According to ML-r2SCAN meta-GGA, SrGa6 (space group P4/nbm) has a luminous transmittance T_lum for a 10 nm thin film of 12.8 %.

According to ML-r2SCAN meta-GGA, Y3Zr4Sc2Ta3 (space group P4/mmm) has a luminous transmittance T_lum for a 10 nm thin film of 29.0 %.

According to ML-r2SCAN meta-GGA, TiAl4 (space group P4/mmm) has a luminous transmittance T_lum for a 10 nm thin film of 18.5 %.

At the ML-r2SCAN meta-GGA level, Li2CoSi (space group P63/mmc) shows a luminous transmittance T_lum for a 10 nm thin film of 40.6 %.

At the ML-r2SCAN meta-GGA level, Ca2IrCu2 (space group Immm) shows a luminous transmittance T_lum for a 10 nm thin film of 32.2 %.

According to ML-r2SCAN meta-GGA, SrAg2Sn2 (space group I4/mmm) has a luminous transmittance T_lum for a 10 nm thin film of 37.3 %.

According to ML-r2SCAN meta-GGA, Ca2PdZn5 (space group Cmcm) has a luminous transmittance T_lum for a 10 nm thin film of 29.2 %.

At the ML-r2SCAN meta-GGA level, CuPtSnS4 (space group Imma) shows a luminous transmittance T_lum for a 10 nm thin film of 44.1 %.

At the ML-r2SCAN meta-GGA level, Ba2Zn4SnSi3 (space group P-4m2) shows a luminous transmittance T_lum for a 10 nm thin film of 19.2 %.

According to ML-r2SCAN meta-GGA, GdPd3 (space group Pm-3m) has a luminous transmittance T_lum for a 10 nm thin film of 22.0 %.

At the ML-r²SCAN+rVV10 level, Y2Sc5Al5Sb12 (space group Cc) shows a luminous transmittance T_lum for a 10 nm thin film of 24.7 %.

According to ML-r2SCAN meta-GGA, Y2Ti4Fe5Ni15Hg3 (space group P4/mmm) has a luminous transmittance T_lum for a 10 nm thin film of 18.4 %.